These notes report only estimates from a machine-learned model of what the named methods would give, not calculations or measurements. Some random noise has been added.

The interfacial work of separation (both surfaces relaxed, impurity retained by the one that binds it more strongly) obtained with surrogate DFT (r2SCAN) for Ni(111) on β-silicon nitride-structured Si₃N₄(0001) with 8.0 atoms/nm² of oxygen trapped beneath the film (remark: not checked against measurements) is 1.80 J/m2.
Density functional theory with surrogate hybrid DFT (HSE06) puts the E_b (neutral defects, positive if bound) for the Nb_Ge–Sᵢ center in Ge at 1.7 eV.
For Au(111) on MoN-ended MoN(11-20) with chlorine at 0.88 monolayer coverage where the two meet (remark: not checked against measurements), the interfacial work of separation (both surfaces relaxed, impurity retained by the one that binds it more strongly) expected from surrogate DFT (r2SCAN) is about 0.4 J/m2.
Within the surrogate DFT (r2SCAN) approximation, the impurity-modified work of separation for Pd(111) deposited over 1/2 ML of oxygen on NbN(001) (remark: not checked against measurements) takes the value about 1.1 J/m2.
Here the complex binding energy (isolated defects minus complex) for neutral defects for an arsenic atom occupying an oxygen lattice site adjacent to an arsenic atom occupying an oxygen lattice site in ordered Hf$_{0.5}$Zr$_{0.5}$O$_2$ (Pc, #7, chemically ordered alloy) is given by surrogate hybrid DFT (HSE06) as about 1.6 eV.
With surrogate DFT (r2SCAN), the interface segregation energy (lowest-energy interface site minus semiconductor bulk site) for tellurium at a site normally held by Si at the interface of LaIr₅ (relaxed from COD 1523280) on Si(111) (remark: an idealized interface) is -1.86 eV.
We consider Sc on Si's site next to Sn on Si's site in diamond cubic Si (Fd-3m), for which the surrogate hybrid DFT (HSE06) pairing energy for neutral defects (positive if bound) is about 1.2 eV.
Based on surrogate DFT (r2SCAN), the solute segregation energy (energy with the dopant at its preferred interface site less that with it in the semiconductor) for the IrO₂/Si(110) interface with interstitial nickel (remark: an idealized interface) is estimated at -0.8 eV.
With exchange and correlation described by surrogate DFT (r2SCAN), the work of separation (relaxed separated slabs minus the joined interface, per unit area, with the impurity on its preferred side) for the interface between Sr(111) and W₂B(101) containing chlorine at 1.75 monolayer coverage (remark: not checked against measurements) is 0.7 J/m2.
In surrogate DFT (r2SCAN), the bulk-to-interface segregation energy associated with the Al_Si substitutional defect located at the Si(111)/LaCu₂ boundary (remark: an idealized interface) is -1.1 eV.
Surrogate hybrid DFT (HSE06) predicts the binding energy (positive if they attract) (between neutral defects) for Nb in an interstitial position complexed with Cl on the O site in cassiterite (stannic oxide) to be -0.63 eV.
